Approximate values: calculated results with some random noise added.

Going by approximate HSE06, the E(interstitial in Si interior) − E(main interface site) for interfacial H_i in Si0.5Ge0.5/Si(110) (1.19·10¹⁴ at./cm²) (remark: the alloy is an ordered stand-in) should be 0.0 eV.
The approximate r2SCAN+rVV10 with HSE06 band edges number for the CBM of LaRhO3 relative to K2Se of a perovskite LaRhO3 (100)/cubic K2Se (110) stack is 0.32 eV.
The approximate HSE06 migration energy along [0 0 1] for tungsten hopping between interstitial positions in GeO2 (P42/mnm, rutile, q = +6) (remark: r2SCAN's barrier changed by -0.87 eV from the smaller supercell to the larger, so it may not be converged in the cell's size; In r2SCAN a form with the displaced host atom further from the guest, or the host further rearranged, lies up to 0.9 eV below the lowest compact form) is about 1.64 eV.
The table lists the approximate r2SCAN+rVV10 with HSE06 band edges CBM of SiO2 relative to Ba4As2O for a SiO2 (100) (I-42d)/tetragonal Ba4As2O (001) stack as about 2.1 eV.
System: tin hopping between interstitial positions in Si2N2O (Cmc21, orthorhombic, q = 0); functional: approximate r²SCAN; migration energy along [0 0 1]: about 1.2 eV.
The work of adhesion W_ad for rigid separation obtained with approximate r²SCAN for crystalline Hf3ScN4 on top of ZrO2, interfacial oxygen 2 nm⁻² (remark: a learned potential made the glass) is about 5.14 J m-2.
As for the scandium–titanium complex (Sc_Si–Ti_Si) in 4H-SiC (P63mc), the binding energy E_b (neutral pair from neutral constituents, positive = bound) with approximate HSE06 comes out at about -0.03 eV.
In the approximate r2SCAN+rVV10 description of the wurtz-stannite Cu2HgSiS4 (010)/tetragonal Dy2O2Te (101) interface, the work of separation per unit area is 0.41 J m-2.
In the approximate r²SCAN description of Se-doped Ta at 600 K, the grain boundary segregation free energy is about -2.93 eV.
